(100) barium fluoride surface (space group P4/nmm) | ML-r2SCAN | ionization potential 7.06 eV
Mg-V-Ir compound Mg3V2Ir18 (space group Fd-3m) | ML-r2SCAN | shear modulus 153 GPa
cubic Ir(100)/orthorhombic ScAlN2(100) [wurtzite (11-20)] | ML-r²SCAN+rVV10 with HSE06 band edges (remark: this method failed a lab check) | electron barrier 2.37 eV
CaBi2O4 (space group C2/m) | ML-r²SCAN+U | bulk modulus 39.8 GPa
HfN(100)/1L-WS2 contact | ML-r²SCAN+rVV10 | unrelaxed work of separation 1.25 J/m²
non-crystalline YSiZrON (20.9 at.% Y, 12.3 at.% Si, 4.1 at.% Zr, 59.5 at.% O and 3.1 at.% N) | ML-r²SCAN+rVV10 (remark: a learned potential made the glass) | density 4.44 g/cm³
SrAl2C2 (space group P-3m1) | ML-r2SCAN | formation energy -0.19 eV per atom
hexagonal NbN(10-12)/orthorhombic CaSnO3(010) | ML-r²SCAN+rVV10 with HSE06 band edges (remark: this method failed a lab check) | electron barrier 0.41 eV